Estimated by a model fitted to DFT

P21/c Pt5Se4(001) on I41md TaP(103) / ML-estimated r²SCAN+rVV10 / work of separation 1.18 J/m²
orthorhombic CoB (210)/cubic AgCl (110) / ML-estimated r²SCAN+rVV10 (remark: this method failed a lab check: work of separation) / work of separation 1.32 J/m²
cubic CoSi2 (111)/L12 ScRh3 (111) / ML-estimated r²SCAN+rVV10 / work of separation 4.3 J/m²
P-3m1 AgScSe2(10-12) on C2/c SrGa4O7(100) / ML-estimated r²SCAN+rVV10 / work of separation 1.26 J/m²
Al (111)/MoB2 (10−14) interface / ML-estimated r²SCAN+rVV10 (remark: this method has passed no lab check, and failed one on pairs that react) / work of separation 2.68 J/m²
orthorhombic ZnSiN2 (010)/orthorhombic Ca3VN3 (100) / ML-estimated r²SCAN+rVV10 / work of separation 1.75 J/m²
cubic V3Ge (100)/B2 TiRe (100) / ML-estimated r²SCAN+rVV10 / work of separation 5.76 J/m²
delafossite PtCoO2 (0001)/rhombohedral BiI3 (0001) / ML-estimated r²SCAN+rVV10 (remark: this method failed a lab check: work of separation) / work of separation 1.68 J/m²
β′-NbRu (111)/tetragonal PbTiO3 (210) / ML-estimated r²SCAN+rVV10 (remark: this method failed a lab check: work of separation) / work of separation 2.41 J/m²
C15 ZrW2 (111)/CsCl-type ThTe (110) / ML-estimated r²SCAN+rVV10 / work of separation 3.07 J/m²
fcc Rh (110)/TiSi2 (010) [Cmcm] / ML-estimated r²SCAN+rVV10 / work of separation 5.24 J/m²
cubic TiC (100)/orthorhombic NbB (001) / ML-estimated r²SCAN+rVV10 / work of separation 3.5 J/m²
Td-WTe2 (001)/antiperovskite Na3OCl (110) / ML-estimated r²SCAN+rVV10 (remark: this method failed a lab check: work of separation) / work of separation 0.42 J/m²
monoclinic TaON (100)/tetragonal HfO2 (001) / ML-estimated r²SCAN+rVV10 / work of separation 3.16 J/m²
hexagonal MgB2 (10-11)/cubic TiN (100) / ML-estimated r²SCAN+rVV10 / work of separation 1.7 J/m²
orthorhombic RuAs2 (010)/trigonal MgO2H2 (0001) / ML-estimated r²SCAN+rVV10 / work of separation 0.33 J/m²
L12 Ni3Si (111)/cubic InP (100) / ML-estimated r²SCAN+rVV10 (remark: this method failed a lab check: work of separation) / work of separation 2.63 J/m²
Cr (110)/BaO (001) interface / ML-estimated r²SCAN+rVV10 (remark: this method failed a lab check: a work of adhesion's change between two substrates) / work of separation 1.03 J/m²
sulvanite-type Cu3VSe4 (100)/cubic RuS2 (100) / ML-estimated r²SCAN+rVV10 / work of separation 1.15 J/m²
orthorhombic Mo2C (101)/fcc Cu (110) / ML-estimated r²SCAN+rVV10 / work of separation 3.94 J/m²
Fm-3m TaN(100) on Pm-3m ErMg(100) / ML-estimated r²SCAN+rVV10 / work of separation 2.52 J/m²
Fm-3m Pb(100) on P4/nmm BaHBr(001) / ML-estimated r²SCAN+rVV10 (remark: this method failed a lab check: work of separation) / work of separation 0.27 J/m²
P6/mmm YB2(10-11) on F-43m GaP(110) / ML-estimated r²SCAN+rVV10 (remark: this method failed a lab check: work of separation) / work of separation 1.99 J/m²
P63/mmc Mg(10-10) on Pnnm RuSb2(110) / ML-estimated r²SCAN+rVV10 (remark: this method failed a lab check: work of separation) / work of separation 1.53 J/m²